Output of a DFT surrogate for known or invented materials:

Formula; Functional; Remark; Energy of formation ΔEf [eV per atom]
a-W0.12C0.62H0.26 (density 1.810 g/cm³); ML-r²SCAN+rVV10; a learned potential made the glass; 0.25
amorphous Si52Sn48 oxide; ML-r²SCAN+rVV10; a learned potential made the glass; -2.31
a-Zr0.41Hf0.34Al0.25O1.88; ML-r²SCAN+rVV10; a learned potential made the glass; -3.59
amorphous Si54K29P9Ca8 oxide; ML-r²SCAN+rVV10; a learned potential made the glass; -2.84